Machine-learning estimates, not calculations

Crystal & Space group & Case & Theory & Remark & Result \\
\hline
h-boron nitride & P63/mmc, No. 194 & Cu_i-F_N pair & ML-predicted HSE06 & shallow levels aren't counted & (0/-) thermodynamic transition level above the valence band edge 3.94 eV \\
4H-carborundum & - & Mn_i-Au_C pair & ML-estimated HSE06 & shallow levels aren't counted & (0/-) thermodynamic transition level above the valence band edge 2.21 eV \\
monoclinic HfO2 & P21/c & Be on Hf's site next to I on O's site & ML-HSE06 & shallow levels aren't counted & (5+/3+) thermodynamic transition level above the valence band edge 0.46 eV \\
diamond (carbon) & - & H_i-Pd_C pair & estimated HSE06 & shallow levels aren't counted & (+/0) thermodynamic transition level above the valence band edge 1.52 eV \\
2H-aluminium nitride & - & Nb_Al-Nb_Al pair & ML-estimated HSE06 & shallow levels aren't counted & (-/2-) thermodynamic transition level above the valence band edge 5.34 eV \\
ordered Hf0.5Zr0.5O2 & Pc, No. 7 & Mn_i-Ga_Hf pair, an ordered alloy & ML-estimated HSE06 & shallow levels aren't counted & (-/2-) thermodynamic transition level above the valence band edge 4.7 eV \\
rutile tin(IV) oxide & P42/mnm, No. 136 & La_Sn-La_Sn pair & estimated HSE06 & shallow levels aren't counted & (+/0) thermodynamic transition level above the valence band edge 0.69 eV \\
α-quartz silicon(IV) oxide & - & Li_i-Na_Si pair & ML-HSE06 & shallow levels aren't counted & (2+/+) thermodynamic transition level above the valence band edge 0.34 eV \\
diamond cubic elemental silicon & Fd-3m, No. 227 & interstitial vanadium next to substitutional Sb & estimated HSE06 & shallow levels aren't counted & (2+/+) thermodynamic transition level above the valence band edge 0.63 eV \\
2H-tungsten(IV) selenide & - & Cu_i-Be_W pair & ML-estimated HSE06 & shallow levels aren't counted & (0/-) thermodynamic transition level above the valence band edge 0.21 eV \\
alpha-aluminum(III) oxide & - & Na_i-N_O pair & ML-predicted HSE06 & shallow levels aren't counted & (0/2-) thermodynamic transition level above the valence band edge 8.02 eV \\
rhombohedral lanthanum aluminium oxide & - & P_La-Cl_O pair & surrogate HSE06 & shallow levels aren't counted & (+/-) thermodynamic transition level above the valence band edge 3.93 eV \\